* Be3PtO8Bi2 (space group C2/m, monoclinic), (1 0 0) surface plane, from the bulk band edges: ML-r2SCAN E_vac − E_CBM 2.9 eV